Q: What does ML-r2SCAN give for rhombohedral LaNi2Ge in R-3m, rhombohedral?
A: The Fermi-level density of states is 0.6 per eV per atom.

Task: estimate the ML-r2SCAN result for monoclinic Fe2Pd5 in C2/c, monoclinic.
Answer: electron spin polarisation at εF -62 %

Task: estimate the ML-GW (G0W0 from r²SCAN) result for tetragonal ZnGa2Te4 in I-4, tetragonal.
Answer: predicted minimum vertical gap between the valence and conduction bands 2.2 eV

Q: What does ML-r2SCAN give for orthorhombic In2MnPt5 in Fddd, orthorhombic?
A: The absorption cross section per particle volume (C_abs/V) for a small sphere immersed in water, 700 to 1350 nm is 4.0 μm²/μm³.

Task: estimate the ML-r2SCAN result for Ni7CuSb2P2 in I4/mmm.
Answer: reflectance at 650 nm 65 %

Q: What does ML-r2SCAN give for tetragonal TiTa2Al5 in I4/mmm, tetragonal?
A: The ε″ (interband, 1.25 eV) is 31.

Task: estimate the ML-r2SCAN result for rhombohedral Sc2Ti3Ga2 in R3m, rhombohedral.
Answer: ε″ (interband, 0.75 eV) 39

Q: What does ML-r2SCAN give for a neutral P vacancy in Ag3SbP7 in P21/m (P-rich)?
A: The ΔEf without atomic relaxation is 2.1 eV.

Task: estimate the ML-HSE06 result for triclinic CaPI in P-1, triclinic.
Answer: predicted minimum vertical gap between the valence and conduction bands 1.6 eV

Q: What does ML-r²SCAN+rVV10 with HSE06 band edges give for monoclinic GeS2 (001) with a bcc Ra (110) overlayer (remark: this method failed a lab check)?
A: The hole injection barrier is 2.5 eV.

Q: What does ML-r2SCAN give for monoclinic Y2V2Ge2C in C2/m, monoclinic?
A: The logarithmic volume derivative of the magnetic moment is 5.2.

Q: What does ML-r2SCAN give for Ba2NdSbO6 in P21/c?
A: The largest phonon band gap is 99 cm^-1.

Task: estimate the ML-r2SCAN result for Sr6Al5Zn8Au13 in Pmn21.
Answer: ρλ along the worst axis 38 ×10⁻¹⁶ Ω m²

Q: What does ML-r²SCAN+U give for orthorhombic Ba3Hf2Mg3Tl4O18 in Pna2_1, orthorhombic?
A: The transverse sound velocity is 2.8 km s⁻¹.

Q: What does ML-r2SCAN give for trigonal Zn2ZrRu3 in P-3m1, trigonal?
A: The characteristic Debye temperature Θ is 378 K.

Q: What does ML-r2SCAN give for tetragonal Mg2Hg5 in P4/mbm, tetragonal?
A: The absorption cross section per particle volume (C_abs/V) for a small sphere immersed in water, 700 to 1350 nm is 1.8 μm²/μm³.